Machine-learning estimates, not calculations

Ti(10$\bar{1}$0) on a CoSi(110) substrate; estimated r²SCAN+rVV10; ideal work of separation: 4.4 J/m²
Fe(100) on a TiAlN$_{2}$(001) [rock salt (100)] substrate; estimated r²SCAN+rVV10; ideal work of separation: 5 J/m²
ZrGe(010) on an In(001) substrate; estimated r²SCAN+rVV10; ideal work of separation: 1.7 J/m²
IrO$_{2}$(100) on a Ti$_{4}$O$_{5}$(001) substrate; estimated r²SCAN+rVV10; ideal work of separation: 4.4 J/m²
Li$_{2}$ZrF$_{6}$(10$\bar{1}$0) on a FeGa$_{3}$(111) substrate; estimated r²SCAN+rVV10; ideal work of separation: 0.3 J/m²
Cu$_{3}$PSe$_{4}$(010) on a Cu$_{2}$MgSiSe$_{4}$(010) substrate; estimated r²SCAN+rVV10; ideal work of separation: 0.7 J/m²
Rh(100) on an AlSb(100) substrate; estimated r²SCAN+rVV10 (remark: this method failed a lab check: work of separation); ideal work of separation: 3.7 J/m²
P$_{2}$O$_{5}$(100) on an AlSb(110) substrate; estimated r²SCAN+rVV10; ideal work of separation: 0.2 J/m²
BaMoO$_{3}$(110) on a NiFe$_{2}$O$_{4}$(100) [spinel (110)] substrate; estimated r²SCAN+rVV10 (remark: this method failed a lab check: work of separation); ideal work of separation: 3 J/m²
Bi$_{2}$Al$_{4}$O$_{9}$(100) on a Mg$_{2}$GeO$_{4}$(110) substrate; estimated r²SCAN+rVV10; ideal work of separation: 1.6 J/m²
TiB$_{2}$(10$\bar{1}$2) on a HfH$_{2}$(101) substrate; estimated r²SCAN+rVV10; ideal work of separation: 3.2 J/m²
ZrB$_{2}$(0001) on a Li$_{2}$Se(111) substrate; estimated r²SCAN+rVV10 (remark: this method failed a lab check: work of separation); ideal work of separation: 0.9 J/m²
Ag$_{2}$O$_{3}$(010) on a HfS$_{2}$(0001) substrate; estimated r²SCAN+rVV10; ideal work of separation: 1 J/m²
YPt$_{3}$(111) on a CaCO$_{3}$(10$\bar{1}$1) substrate; estimated r²SCAN+rVV10 (remark: this method failed a lab check: work of separation); ideal work of separation: 0.9 J/m²
cubic TaN(100) on a Na$_{3}$OCl(100) substrate; estimated r²SCAN+rVV10 (remark: this method failed a lab check: work of separation); ideal work of separation: 2.1 J/m²
P3121 BaZnO2(01-12) on Cmce Ba2PdF6(100); estimated r²SCAN+rVV10; ideal work of separation: 1.2 J/m²
Zr$_{3}$Te(100) on a Cu$_{3}$TaSe$_{4}$(100) substrate; estimated r²SCAN+rVV10 (remark: this method failed a lab check: work of separation); ideal work of separation: 1.7 J/m²
Ga(001) on a NbGa$_{3}$(112) substrate; estimated r²SCAN+rVV10; ideal work of separation: 1.8 J/m²
Immm V3B4(110) on I4/mmm Th2N2Te(101); estimated r²SCAN+rVV10 (remark: this method failed a lab check: work of separation); ideal work of separation: 2.5 J/m²
WB$_{2}$(0001) on a LiO(0001) substrate; estimated r²SCAN+rVV10 (remark: this method failed a lab check: work of separation); ideal work of separation: 6.7 J/m²
Au(001) on Ta2Si(101) (CuAl2 structure); estimated r²SCAN+rVV10 (remark: this method has passed no lab check, and failed one on pairs that react); ideal work of separation: 3.3 J/m²
PtCoO$_{2}$(0001) on an ErAs(100) substrate; estimated r²SCAN+rVV10; ideal work of separation: 3.9 J/m²
Pd$_{7}$Se$_{2}$(10$\bar{1}$) on a CoAsS(010) substrate; estimated r²SCAN+rVV10 (remark: this method failed a lab check: work of separation); ideal work of separation: 1.9 J/m²
Nb$_{3}$B$_{4}$(001) on a Ti$_{5}$Se$_{4}$(100) substrate; estimated r²SCAN+rVV10; ideal work of separation: 1.9 J/m²
P63/mcm Zr5Al3C(10-11) on Fm-3m La(111); estimated r²SCAN+rVV10; ideal work of separation: 2.5 J/m²
Sc(0001)/B-terminated aluminium diboride-structured MgB$_{2}$(0001) stack; estimated r²SCAN+rVV10 (remark: this method has passed no lab check, and failed one on pairs that react); ideal work of separation: 5.9 J/m²
Fe(100) on a LaPt$_{2}$(111) substrate; estimated r²SCAN+rVV10; ideal work of separation: 2.8 J/m²
Pt$_{2}$Si(100) on a Cu$_{2}$S(101) substrate; estimated r²SCAN+rVV10 (remark: this method failed a lab check: work of separation); ideal work of separation: 1.8 J/m²
Co$_{2}$AlSi$_{2}$(0001) on a Bi$_{2}$Te$_{2}$Se(0001) substrate; estimated r²SCAN+rVV10 (remark: this method failed a lab check: work of separation); ideal work of separation: 0.4 J/m²
CrSb(0001) on a NiSi(001) substrate; estimated r²SCAN+rVV10; ideal work of separation: 2.4 J/m²
TaC(100) on a Mo$_{5}$Si$_{3}$(100) substrate; estimated r²SCAN+rVV10; ideal work of separation: 3.4 J/m²
Cmcm VB(010) on Fm-3m LiBr(100); estimated r²SCAN+rVV10 (remark: this method failed a lab check: work of separation); ideal work of separation: 0.8 J/m²